* Nb3Rh2Pt [P4/mmm]: ML-r²SCAN crystal binding energy relative to isolated atoms 6.53 eV atom⁻¹